Estimates, from a fitted model

For each compound: ML-estimated bandgap [electronvolts]; ML-estimated bulk modulus [GPa]; ML-estimated CTE [10⁻⁶/K]
Ta$_4$CdCo$_6$S$_{17}$ | 0.71 47.5 12.6
BiSnCeS$_4$ | 1.0 46.2 13.7
Sr$_2$TeS | 3.7 44.9 14.3
AgAuW$_4$O$_{14}$ | 2.4 84 9.0
Ba$_3$CuSiGe$_{12}$O$_{30}$ | 3.8 90 5.5
LiC$_2$N$_3$ | 5.3 32.3 30.2
Lu$_2$Se$_3$ | 2.4 55 9.5
Rb$_2$MgPt$_2$C$_8$N$_8$ | 4.4 29.1 16.5